Calculated results with some random noise added

approximate DFT-HSE06 run on beta-gallium(III) oxide, Hf dopant on a Ga site neighboring a Cl dopant on an O site finished: binding energy (positive if they attract) (Fermi level at the conduction band's bottom) = -0.79 eV
approximate DFT-HSE06 run on monoclinic hafnia, In dopant on a Hf site neighboring a Ba dopant on a Hf site (remark: the host may rearrange around Ba_Hf–In_Hf(0); the host may rearrange around Ba_Hf(+1); a lower state of Ba_Hf(+1) may be missing; the host may rearrange around In_Hf(+1)) finished: binding energy (positive if they attract) (Fermi level at the host's own trapped hole's level) = 0.06 eV
approximate DFT-HSE06 run on InGaZnO4 (P2/m), Al on Ga's site next to Hf on In's site, an ordered alloy finished: binding energy (positive if they attract) (Fermi level at mid-gap) = 0.04 eV
approximate DFT-HSE06 run on gallium(III) nitride, Mn dopant on a Ga site neighboring a C dopant on a Ga site finished: binding energy (positive if they attract) (C_Ga(+1) + Mn_Ga(-1) → C_Ga–Mn_Ga(0)) = 0.81 eV
approximate DFT-HSE06 run on 4H-silicon carbide, Mg dopant on a Si site neighboring a F dopant on a C site finished: binding energy (positive if they attract) (between neutral defects) = 5.8 eV
approximate DFT-HSE06 run on monoclinic zirconium dioxide (P2₁/c, no. 14), Si dopant on a Zr site neighboring a Mg dopant on a Zr site (remark: the host may rearrange around Mg_Zr–Si_Zr(0)) finished: binding energy (positive if they attract) (Mg_Zr(0) + Si_Zr(0) → Mg_Zr–Si_Zr(0)) = 0.85 eV
approximate DFT-HSE06 run on hexagonal lanthana (P3̄m1, no. 164), Si dopant on a La site neighboring a N dopant on an O site finished: binding energy (positive if they attract) (between neutral defects) = 2.9 eV
approximate DFT-HSE06 run on zinc telluride, interstitial H atom neighboring a N dopant on a Te site (remark: the host may rearrange around N_Te–H_i(-2)) finished: binding energy (positive if they attract) (N_Te(-1) + H_i(-1) → N_Te–H_i(-2)) = 0.58 eV
approximate DFT-HSE06 run on sapphire (aluminum oxide), Y dopant on an Al site neighboring a Ge dopant on an Al site finished: binding energy (positive if they attract) (Ge_Al(-1) + Y_Al(0) → Ge_Al–Y_Al(-1)) = 0.35 eV
approximate DFT-HSE06 run on aluminum nitride, C dopant on a N site neighboring a B dopant on an Al site finished: binding energy (positive if they attract) (B_Al(0) + C_N(0) → B_Al–C_N(0)) = 0.92 eV
approximate DFT-HSE06 run on HZO (Pc, no. 7), Ti dopant on a Hf site neighboring a Sr dopant on a Hf site, alloy in an ordered configuration (remark: the host may rearrange around Sr_Hf–Ti_Hf(0)) finished: binding energy (positive if they attract) (between neutral defects) = 0.15 eV
approximate DFT-HSE06 run on zinc-blende GaAs (F-43m), Be on Ga's site next to a vacancy of As (remark: v_As can rearrange into a lower defect) finished: binding energy (positive if they attract) (Fermi level at mid-gap) = 0.64 eV
approximate DFT-HSE06 run on alpha-quartz SiO2 (P3221), Mg on Si's site next to interstitial H (remark: the host may rearrange around Mg_Si–H_i(+1); the host may rearrange around Mg_Si(0)) finished: binding energy (positive if they attract) (Mg_Si(0) + H_i(+1) → Mg_Si–H_i(+1)) = 1.25 eV
approximate DFT-HSE06 run on C (Fd-3m), N on C's site next to interstitial H finished: binding energy (positive if they attract) (between neutral defects) = 4.34 eV
approximate DFT-HSE06 run on silicon, substitutional B neighboring substitutional B finished: binding energy (positive if they attract) (Fermi level at the conduction band's bottom) = -0.93 eV
approximate DFT-HSE06 run on wurtzite ZnO (P63mc), Li on Zn's site next to Sn on Zn's site (remark: Li_Zn probably holds its hole too weakly here) finished: binding energy (positive if they attract) (Li_Zn(-1) + Sn_Zn(+2) → Li_Zn–Sn_Zn(+1)) = 1.04 eV
approximate DFT-HSE06 run on magnesia, Na dopant on a Mg site neighboring a F dopant on an O site finished: binding energy (positive if they attract) (Fermi level at the conduction band's bottom) = 0.78 eV
approximate DFT-HSE06 run on c-boron arsenide, Si dopant on an As site neighboring a Be dopant on a B site finished: binding energy (positive if they attract) (Be_B(-1) + Si_As(-1) + h⁺ → Be_B–Si_As(-1)) = -0.29 eV